Machine-learning estimates, not calculations

α-quartz SiO2 (P3221), Lu-on-Si substitution with C occupying one O site as its nearest neighbour | ML-estimated HSE06 | binding energy (positive if they attract) (C_O(0) + Lu_Si(0) → C_O–Lu_Si(0)): 2.65 eV